Estimated by a model fitted to DFT

With ML-predicted r²SCAN+rVV10, we obtain for monoclinic HfTe<sub>3</sub> (001) deposited on orthorhombic TiSi (001) a work of interfacial separation of 0.98 J m-2.
With ML-predicted r²SCAN+rVV10, we obtain for cubic LuRh<sub>2</sub> (110) deposited on orthorhombic CsO (010) (remark: this method failed a lab check: work of separation) a work of interfacial separation of 1.21 J m-2.